amorphous Be0.7Sr0.3O1 on SiGe3; ML-r2SCAN with hybrid band edges (remark: a learned potential made the glass; this method failed a lab check); conduction-band offset ΔE$_{c}$ (Be$_{0.7}$Sr$_{0.3}$O$_{1}$ relative to SiGe$_{3}$) 2.80 eV
GaAs channel with a Pr$_{0.8}$B$_{0.2}$O$_{1.5}$ dielectric; ML-r2SCAN with hybrid band edges (remark: a learned potential made the glass; this method failed a lab check; 4f levels left out); conduction-band offset ΔE$_{c}$ (Pr$_{0.8}$B$_{0.2}$O$_{1.5}$ relative to GaAs) 2.09 eV
amorphous P0.8Ga0.2O2.3 on Si; ML-r2SCAN with hybrid band edges (remark: a learned potential made the glass; this method failed a lab check); conduction-band offset ΔE$_{c}$ (P$_{0.8}$Ga$_{0.2}$O$_{2.3}$ relative to Si) 3.37 eV
GaN channel with a Zr$_{0.9}$Y$_{0.1}$O$_{1.9}$ dielectric; ML-r2SCAN with hybrid band edges (remark: a learned potential made the glass; this method failed a lab check); conduction-band offset ΔE$_{c}$ (Zr$_{0.9}$Y$_{0.1}$O$_{1.9}$ relative to GaN) 1.32 eV
amorphous B0.7Ga0.3O1.29N0.14 on 4H-SiC; ML-r2SCAN with hybrid band edges (remark: a learned potential made the glass; this method failed a lab check); conduction-band offset ΔE$_{c}$ (B$_{0.7}$Ga$_{0.3}$O$_{1.29}$N$_{0.14}$ relative to 4H-SiC) 1.53 eV
amorphous Ta0.8V0.2O2.5 on GaN; ML-r2SCAN with hybrid band edges (remark: a learned potential made the glass; this method failed a lab check); conduction-band offset ΔE$_{c}$ (Ta$_{0.8}$V$_{0.2}$O$_{2.5}$ relative to GaN) 1.00 eV
amorphous Sm0.9Zr0.1O1.55 on 4H-SiC; ML-r2SCAN with hybrid band edges (remark: a learned potential made the glass; this method failed a lab check; 4f levels left out); conduction-band offset ΔE$_{c}$ (Sm$_{0.9}$Zr$_{0.1}$O$_{1.55}$ relative to 4H-SiC) -0.24 eV
InGaAs$_{2}$ channel with a Sn$_{0.6}$Ta$_{0.4}$O$_{2.2}$ dielectric; ML-r2SCAN with hybrid band edges (remark: a learned potential made the glass; this method failed a lab check); conduction-band offset ΔE$_{c}$ (Sn$_{0.6}$Ta$_{0.4}$O$_{2.2}$ relative to InGaAs$_{2}$) 0.92 eV